Estimated by a model fitted to DFT

crystal, functional, remark, work of separation [J/m²]
Bi(0001) on RuO2(101) (rutile structure), surrogate r2SCAN+rVV10, "this method has passed no lab check, and failed one on pairs that react", 0.8
magnesium ditelluride (100) (Pa-3) deposited on cadmium metaarsenate (10-10) (P-31m), surrogate r2SCAN+rVV10, -, 1
TaNi3(010) (Pmmn) deposited on cadmium telluride (110) (F-43m), surrogate r2SCAN+rVV10, this method failed a lab check: work of separation, 2.1
silver tetrafluoroaurate (100) (I4/mcm) deposited on zinc germanium nitride (010) (Pna21), surrogate r2SCAN+rVV10, -, 1.3
P42/mnm GeO2(110) on P4/nmm BaHI(001), surrogate r2SCAN+rVV10, -, 0.3
BaB2Se6(001) (Cmce) deposited on strontium orthovanadate (01-12) (R-3m), surrogate r2SCAN+rVV10, -, 0.4
niobium diboride (11-20) (P6/mmm) deposited on AlInN2(110) (Pmc21) [wurtzite (10-10)], surrogate r2SCAN+rVV10, this method failed a lab check: work of separation, 2.8
sodium sulfide (110) (Fm-3m) deposited on potassium triselenide (110) (Cmc21), surrogate r2SCAN+rVV10, -, 0.4